Surrogate-model predictions

[ML-estimated HSE06] zinc-blende SiGe, first-neighbour pair formed by Zn occupying one Si site and the V_Si defect, an ordered alloy: binding energy (positive if they attract) (Zn_Si(0) + v_Si(+1) → Zn_Si–v_Si(+1)) = 0.71 eV
[estimated HSE06] alpha-quartz SiO2 (P3221), C at a site normally held by O and an interstitial O atom on neighbouring sites: binding energy (positive if they attract) (C_O(0) + O_i(0) → C_O–O_i(0)) = 4.55 eV
[surrogate HSE06] zircon, ZrSiO4, extra, interstitial K atom beside Ge on the Si site (remark: shallow levels aren't counted): +1/-1 charge-state transition energy above the VBM = 5.12 eV
[ML-estimated HSE06] rhombohedral LaAlO3, Hf_Al-K_La complex: binding energy (positive if they attract) (Hf_Al(+1) + K_La(-2) → Hf_Al–K_La(-1)) = 0.4 eV
[estimated r2SCAN] rutile SnO2, +2 state of mobile interstitial C: activation energy for migration = 1.3 eV
[estimated HSE06] 3C-SiC (F-43m), Cl on C's site next to interstitial F: pair binding energy (Cl_C(+1) + F_i(-1) → Cl_C–F_i(0)) = 1.3 eV
[ML-HSE06] HfZrO4 (Pc), Te on O's site next to interstitial K, an ordered alloy: energy lowering upon pairing, Te_O(+6) + K_i(+1) → Te_O–K_i(+7) = -0.62 eV
[ML-HSE06] theta-Al2O3, 1NN complex of the Fe_i defect with substitutional Be on the Al site: binding energy (positive if they attract) (Be_Al(-1) + Fe_i(+1) → Be_Al–Fe_i(0)) = 1.11 eV
[ML-estimated HSE06] orthorhombic Si2N2O, La on the Si site paired with a H_i interstitial (remark: shallow levels aren't counted): +1/0 transition level relative to the CBM (downward) = 5.83 eV
[ML-HSE06] ZnS, Be_i, q = +2, zinc-blende: diffusion barrier = 0.83 eV
[ML-HSE06] zinc-blende GaAs, single Be interstitial and the Lu_Ga substitutional defect on neighbouring sites (remark: shallow levels aren't counted): transition level above valence band (+2/0) = 1.01 eV
[surrogate HSE06] monoclinic ZrO2 (P21/c), substitutional P on the Zr site in the first coordination shell of substitutional F on the O site (remark: shallow levels aren't counted): 0/-2 ionization level above the VBM = 4.67 eV